Estimates for ideal, clean interfaces

Q: What does surrogate r2SCAN+rVV10 give for the Ba (110)/BN (110) (zinc blende type) interface (remark: this method failed its lab check)?
A: The work of separation (WoS) is 1.34 J m-2.

Q: What does surrogate r2SCAN+rVV10 give for trigonal La2O3 (0001) covered by cubic LaSb (100) (remark: this method failed a lab check: work of separation)?
A: The work of interfacial separation is 1 J m-2.

Task: estimate the surrogate r2SCAN+rVV10 result for tetragonal Sr3Ti2O7 (001) covered by monoclinic MoO2 (010) (remark: this method failed a lab check: work of separation).
Answer: work of interfacial separation 1 J m-2

Task: estimate the surrogate r2SCAN+rVV10 result for orthorhombic Sr2In2O5 (100) covered by cubic InAs (100).
Answer: work of interfacial separation 2.59 J m-2

Q: What does surrogate r2SCAN+rVV10 give for cubic YZn (111) covered by cubic MgPd (110)?
A: The work of interfacial separation is 2.4 J m-2.

Task: estimate the surrogate r2SCAN+rVV10 result for P6/mmm LaCu2(0001) on Fd-3m YPt2(110).
Answer: work of interfacial separation 3.22 J m-2

Q: What does surrogate r2SCAN+rVV10 give for the Ag (001)/B-ended CuAl2-type Ta2B (001) interface (remark: this method has passed no lab check, and failed one on pairs that react)?
A: The work of separation (WoS) is 2.72 J m-2.

Task: estimate the surrogate r2SCAN+rVV10 result for orthorhombic NbB (001) covered by tetragonal Hf5Te4 (110).
Answer: work of interfacial separation 2.08 J m-2

Task: estimate the surrogate r2SCAN+rVV10 result for monoclinic NbAs2 (001) covered by cubic Sr3SnO (110).
Answer: work of interfacial separation 1.78 J m-2

Q: What does surrogate r2SCAN+rVV10 give for rhombohedral GeTe (11-20) covered by NaCl-type TbAs (100) (remark: this method failed a lab check: work of separation)?
A: The work of interfacial separation is 0.57 J m-2.

Task: estimate the surrogate r2SCAN+rVV10 result for P-3m1 Zr5Te6(11-20) on R-3m KDyS2(0001) (remark: this method failed a lab check: work of separation).
Answer: work of interfacial separation 0.34 J m-2

Task: estimate the surrogate r2SCAN+rVV10 result for monoclinic GdNbO4 (22-1) covered by rhombohedral YOF (0001).
Answer: work of interfacial separation 1.42 J m-2

Task: estimate the surrogate r2SCAN+rVV10 result for P42/nmc HfO2(101) on Fm-3m CoO(100).
Answer: work of interfacial separation 1.39 J m-2

Task: estimate the surrogate r2SCAN+rVV10 result for tetragonal BaTiO3 (210) covered by tetragonal Y2BiO2 (101) (remark: this method failed a lab check: work of separation).
Answer: work of interfacial separation 1.7 J m-2

Task: estimate the surrogate r2SCAN+rVV10 result for C49 HfGe2 (021) covered by α-Ta (110).
Answer: work of interfacial separation 3.64 J m-2

Task: estimate the surrogate r2SCAN+rVV10 result for hexagonal Ti (10-10) covered by β-Co (100).
Answer: work of interfacial separation 5.43 J m-2

Task: estimate the surrogate r2SCAN+rVV10 result for monoclinic HgCdO2 (11-1) covered by rock-salt NiO (100).
Answer: work of interfacial separation 1.1 J m-2

Task: estimate the surrogate r2SCAN+rVV10 result for trigonal AlPO4 (0001) covered by fcc Cu (111) (remark: this method failed a lab check: work of separation).
Answer: work of interfacial separation 1.08 J m-2

Task: estimate the surrogate r2SCAN+rVV10 result for the Au (001)/HfO2 (110) (polar orthorhombic hafnia type) interface (remark: this method failed a lab check: a work of adhesion's change between two substrates).
Answer: work of separation (WoS) 1.12 J m-2

Task: estimate the surrogate r2SCAN+rVV10 result for tetragonal CuAl2 (110) covered by orthorhombic PtGe2 (110).
Answer: work of interfacial separation 1.71 J m-2

Task: estimate the surrogate r2SCAN+rVV10 result for orthorhombic LaScO3 (001) covered by orthorhombic perovskite YScO3 (001).
Answer: work of interfacial separation 3.51 J m-2

Q: What does surrogate r2SCAN+rVV10 give for tetragonal TiAl (101) covered by bct In (001)?
A: The work of interfacial separation is 2.06 J m-2.

Task: estimate the surrogate r2SCAN+rVV10 result for rhombohedral Sr2NI (0001) covered by cubic LaMg (110) (remark: this method failed a lab check: work of separation).
Answer: work of interfacial separation 0.42 J m-2

Task: estimate the surrogate r2SCAN+rVV10 result for tetragonal Ta2Si (211) covered by tetragonal Co2B (101).
Answer: work of interfacial separation 4.65 J m-2